Surrogate-model predictions

The nearest-neighbour configuration of interstitial F and one C atom in an interstitial position in wurtzite GaN (P63mc) was studied in estimated HSE06, where its binding energy (positive if they attract) (C_i(+2) + F_i(-1) → C_i–F_i(+1)) equals 2.28 eV.
Within ML-HSE06, the Ga interstitial immediately neighbouring an extra F atom between lattice sites in β-Ga2O3 (remark: shallow levels aren't counted) is found to have a +3/+2 ionization level above the VBM of 0.02 eV.
The Be_Si-S_C complex in 3C-SiC was studied in ML-HSE06, where its binding energy (positive if they attract) (Be_Si(-1) + S_C(+2) → Be_Si–S_C(+1)) equals 2.07 eV.
A vacancy on the Si site beside a F_Si substitution in silicon was studied in ML-predicted HSE06 (remark: shallow levels aren't counted), where its transition level above valence band (+2/+1) equals 0.16 eV.
A nearest-neighbor pair of an oxygen vacancy and a B_Hf substitution in HfO2 (Pca21) was studied in ML-predicted HSE06, where its binding energy (positive if they attract) (B_Hf(-1) + v_O(+2) → B_Hf–v_O(+1)) equals 1.83 eV.
A complex of carbon on the germanium site and palladium on the germanium site in diamond-cubic Ge (Fd-3m) was studied in ML-predicted HSE06, where its binding energy at E_F = mid-gap equals 0.46 eV.
Within ML-predicted HSE06, a complex of substitutional Cu on the Zn sublattice and a Cu interstitial in wurtzite ZnO is found to have a binding energy for Cu_Zn(0) + Cu_i(+1) + e⁻ → Cu_Zn–Cu_i(0) of 1.12 eV.
Within ML-estimated HSE06, the first-neighbour pair formed by the H_i defect and C at a site normally held by O in alpha-quartz GeO2 (remark: shallow levels aren't counted) is found to have a transition level above valence band (+3/+1) of 1.42 eV.
The nearest-neighbour configuration of substitutional W on the Zr site and substitutional Si on the Zr site in monoclinic ZrO2 was studied in surrogate HSE06, where its complex binding energy, Si_Zr(0) + W_Zr(+2) → Si_Zr–W_Zr(+2) equals 0.68 eV.
Within ML-HSE06, a boron atom occupying a carbon site next to a chlorine atom occupying a carbon site in diamond is found to have a E_B (neutral) of 5.85 eV.
Cu on Al's site next to Fe on Al's site in sapphire (Al2O3) was studied in ML-predicted HSE06 (remark: shallow levels aren't counted), where its transition level below conduction band (0/-1) equals 6.45 eV.
Within estimated HSE06, the nearest-neighbour pair of Sn on the Si sublattice and Lu substituting for Si in low quartz (SiO2) is found to have a stabilization energy of the pair in Lu_Si(-1) + Sn_Si(-1) → Lu_Si–Sn_Si(-2) of -1 eV.
A complex of a Be atom occupying a Hf site and Y in place of one Hf atom in HfZrO4 (Pc) (an ordered alloy) was studied in estimated HSE06 (remark: shallow levels aren't counted), where its ε(0/-1) − E_V equals 1 eV.
A single In vacancy in the first coordination shell of a single Mn atom replacing Zn in crystalline InGaZnO4, with Ga and Zn ordered in rows was studied in estimated HSE06 (remark: shallow levels aren't counted), where its 0/-1 charge-state transition energy above the VBM equals 1.33 eV.
Within surrogate r2SCAN, Si_O bound to a nearest-neighbour O vacancy, q = 0 in rutile TiO2 is found to have an energy barrier for diffusion (excluding formation) of 1.89 eV.